At the ML-r²SCAN with HSE06's shift level, melt-quenched amorphous As₀.₇₄In₀.₁₃Se₀.₁₃ (remark: a learned potential made the glass; this method failed a lab check) shows a predicted Tauc gap of 0.74 eV.
At the ML-hybrid DFT (HSE06) level, B₂Ba₈CdO₁₈Po₂ (space group P3₁, trigonal) shows an electronic permittivity of 3.60.
At the ML-r²SCAN+rVV10 level, double-layer Ga₂Te₅ (remark: this method failed a lab check) shows a work of separation of 0.280 J/m².
According to ML-DFT (r2SCAN), an YSi contact to Ge(110) has an interface energy of -0.16 J/m².
According to ML-r²SCAN with HSE06 band edges, Se(P) in Ag₃P₆Si₃Sn₂ (space group I-43m, cubic) (in the growth that favours it most) (remark: further charges may be stable) has a formation energy with Fermi level in mid gap of 1.26 eV.
At the ML-r²SCAN+rVV10 with HSE06 band edges level, La₂O₂S(01-11) [P-3m1]/CaSnF₆(11-20) [R-3] shows a valence offset (film less substrate) of 5.17 eV.
At the ML-DFT (r2SCAN) level, Al₂BBa₂O₈Y (space group P2₁/m, monoclinic) shows an energy of formation of -3.31 eV per atom.
At the ML-r²SCAN+rVV10 with HSE06 band edges level, I4/mmm In(101) on R-3m Sr3P2O8(0001) (remark: this method failed a lab check) shows an electron barrier of 4.32 eV.